1. VFeRuZn (F-43m, #216): ML-r2SCAN plasma frequency 2.66 eV
2. glassy Si₂₇.₆La₈.₃O₅₇.₁N₇.₁: an ML model of a learned potential density 3.35 g/cm³